According to ML-r2SCAN+rVV10, amorphous hafnium strontium oxynitride (Sr/(Hf+Sr) = 0.12, N/(N+O) = 0.83) (remark: a learned potential made the glass) has a mass density (ρ) of 9.46 g/cc. At the ML-r2SCAN+rVV10 level, melt-quenched amorphous Ga<sub>7</sub>Ge<sub>25</sub>Sb<sub>40</sub>Se<sub>28</sub> (remark: a learned potential made the glass) shows a mass density (ρ) of 5.46 g/cc. At the ML-r2SCAN+rVV10 level, melt-quenched amorphous (Bi<sub>2</sub>O<sub>3</sub>)<sub>0.538</sub>(TiO<sub>2</sub>)<sub>0.462</sub> (remark: a learned potential made the glass) shows a mass density (ρ) of 7.56 g/cc. According to ML-r²SCAN, a-Pt<sub>53</sub>Ni<sub>47</sub> (remark: a learned potential made the glass) has a mass density (ρ) of 15.14 g/cc. According to ML-r2SCAN+rVV10, melt-quenched amorphous (SiO<sub>2</sub>)<sub>0.718</sub>(P<sub>2</sub>O<sub>5</sub>)<sub>0.224</sub>(Y<sub>2</sub>O<sub>3</sub>)<sub>0.058</sub> (remark: a learned potential made the glass) has a mass density (ρ) of 2.57 g/cc. At the ML-r2SCAN+rVV10 level, melt-quenched amorphous (Ga<sub>2</sub>O<sub>3</sub>)<sub>0.227</sub>(ZnO)<sub>0.417</sub>(SnO<sub>2</sub>)<sub>0.184</sub>(HfO<sub>2</sub>)<sub>0.172</sub> (remark: a learned potential made the glass) shows a mass density (ρ) of 6.33 g/cc. According to ML-r2SCAN+rVV10, amorphous Fe43Al36Ti21 oxide (remark: a learned potential made the glass) has a mass density (ρ) of 4.14 g/cc. At the ML-r2SCAN+rVV10 level, amorphous N71Al29 oxide (remark: a learned potential made the glass) shows a mass density (ρ) of 3.17 g/cc. According to ML-r2SCAN+rVV10, melt-quenched amorphous (TeO<sub>2</sub>)<sub>0.601</sub>(Bi<sub>2</sub>O<sub>3</sub>)<sub>0.217</sub>(Ga<sub>2</sub>O<sub>3</sub>)<sub>0.14</sub>(Al<sub>2</sub>O<sub>3</sub>)<sub>0.042</sub> (remark: a learned potential made the glass) has a mass density (ρ) of 6.34 g/cc. According to ML-r²SCAN, a-Mo<sub>63</sub>Ti<sub>19</sub>Nb<sub>18</sub> (remark: a learned potential made the glass) has a mass density (ρ) of 8.60 g/cc. According to ML-r2SCAN+rVV10, melt-quenched amorphous (ZrO<sub>2</sub>)<sub>0.765</sub>(Sc<sub>2</sub>O<sub>3</sub>)<sub>0.235</sub> (remark: a learned potential made the glass) has a mass density (ρ) of 4.96 g/cc. At the ML-r2SCAN+rVV10 level, amorphous Ta47Hf37Bi16 oxide (remark: a learned potential made the glass) shows a mass density (ρ) of 8.52 g/cc. According to ML-r2SCAN+rVV10, melt-quenched amorphous (La<sub>2</sub>O<sub>3</sub>)<sub>0.696</sub>(TiO<sub>2</sub>)<sub>0.214</sub>(Y<sub>2</sub>O<sub>3</sub>)<sub>0.089</sub> (remark: a learned potential made the glass) has a mass density (ρ) of 5.93 g/cc. According to ML-r2SCAN+rVV10, melt-quenched amorphous Ge<sub>20</sub>As<sub>32</sub>Te<sub>36</sub>Se<sub>12</sub> (remark: a learned potential made the glass) has a mass density (ρ) of 5.06 g/cc. According to ML-r²SCAN, a-Mo<sub>54</sub>W<sub>46</sub> (remark: a learned potential made the glass) has a mass density (ρ) of 14.14 g/cc. At the ML-r2SCAN+rVV10 level, melt-quenched amorphous Ge<sub>32</sub>Se<sub>41</sub>S<sub>27</sub> (remark: a learned potential made the glass) shows a mass density (ρ) of 3.56 g/cc. At the ML-r2SCAN+rVV10 level, melt-quenched amorphous Sb<sub>23</sub>Te<sub>53</sub>Se<sub>24</sub> (remark: a learned potential made the glass) shows a mass density (ρ) of 5.62 g/cc. According to ML-r2SCAN+rVV10, melt-quenched amorphous (SiO<sub>2</sub>)<sub>0.578</sub>(Nb<sub>2</sub>O<sub>5</sub>)<sub>0.151</sub>(TiO<sub>2</sub>)<sub>0.217</sub>(Al<sub>2</sub>O<sub>3</sub>)<sub>0.054</sub> (remark: a learned potential made the glass) has a mass density (ρ) of 3.02 g/cc. At the ML-r2SCAN+rVV10 level, amorphous Ti39La32Nb29 oxide (remark: a learned potential made the glass) shows a mass density (ρ) of 5.04 g/cc. According to ML-r²SCAN, a-Ni<sub>63</sub>Ir<sub>14</sub>Si<sub>23</sub> (remark: a learned potential made the glass) has a mass density (ρ) of 10.14 g/cc. According to ML-r2SCAN+rVV10, melt-quenched amorphous Ge<sub>14</sub>As<sub>19</sub>Te<sub>55</sub>Se<sub>12</sub> (remark: a learned potential made the glass) has a mass density (ρ) of 5.19 g/cc. At the ML-r2SCAN+rVV10 level, melt-quenched amorphous (HfO<sub>2</sub>)<sub>0.524</sub>(SiO<sub>2</sub>)<sub>0.429</sub>(Ta<sub>2</sub>O<sub>5</sub>)<sub>0.047</sub> (remark: a learned potential made the glass) shows a mass density (ρ) of 6.12 g/cc. At the ML-r2SCAN+rVV10 level, melt-quenched amorphous In<sub>15</sub>Ag<sub>6</sub>Se<sub>79</sub> (remark: a learned potential made the glass) shows a mass density (ρ) of 5.10 g/cc. At the ML-r2SCAN+rVV10 level, melt-quenched amorphous (Al<sub>2</sub>O<sub>3</sub>)<sub>0.198</sub>(HfO<sub>2</sub>)<sub>0.383</sub>(TiO<sub>2</sub>)<sub>0.228</sub>(SiO<sub>2</sub>)<sub>0.192</sub> (remark: a learned potential made the glass) shows a mass density (ρ) of 5.40 g/cc.